Surrogate-model predictions (not calculations).

AlZnSiHgSe5 (P-1); ML-DFT-r2SCAN; elastic modulus c13 17 GPa
Sr2CuO2Cl2 (strontium copper oxychloride) (I4/mmm); ML-r2SCAN+rVV10; lattice vibrational free energy at 200 K 22.5 meV/atom